Estimated by a model fitted to DFT

[ML-predicted DFT-HSE06] zincblende gallium arsenide [F-43m, No. 216], K_i-N_i complex: pairing energy (K_i (q = +1) + N_i (q = 0) -> (K_i-N_i) (q = +1), energy released on pairing) = 0.34 eV
[ML-DFT-HSE06] cubic magnesium oxide (MgO) [Fm-3m, No. 225], Sn_Mg-Sn_Mg complex: pairing energy (Sn_Mg (q = -1) + Sn_Mg (q = -1) -> (Sn_Mg-Sn_Mg) (q = -2), energy released on pairing) = 0.54 eV
[estimated DFT-HSE06] silicon-I, Cl_Si-Ge_Si complex: pairing energy (neutral pair from neutral constituents, energy released on pairing) = 0.28 eV
[ML-estimated DFT-HSE06] wurtzite zinc oxide, Ba_Zn-Cu_i complex: pairing energy (Ba_Zn (q = 0) + Cu_i (q = +1) -> (Ba_Zn-Cu_i) (q = +1), energy released on pairing) = 0.15 eV
[estimated DFT-HSE06] ferroelectric orthorhombic hafnia, Na_Hf-Sc_Hf complex: pairing energy (Na_Hf (q = 0) + Sc_Hf (q = 0) -> (Na_Hf-Sc_Hf) (q = 0), energy released on pairing) = 0.85 eV
[surrogate DFT-HSE06] wurtzite AlN [P63mc], Ag on Al's site next to Ca on Al's site: pairing energy (Ag_Al (q = 0) + Ca_Al (q = 0) -> (Ag_Al-Ca_Al) (q = 0), energy released on pairing) = 0.48 eV
[ML-predicted DFT-HSE06] low quartz (silica), Re_Si-Zr_Si complex: pairing energy (Fermi level at the conduction band minimum, energy released on pairing) = 0.45 eV
[estimated DFT-HSE06] zincblende SiGe [F-43m, No. 216], P_Ge-Zn_Ge complex, ordered alloy phase: pairing energy (neutral pair from neutral constituents, energy released on pairing) = 1.74 eV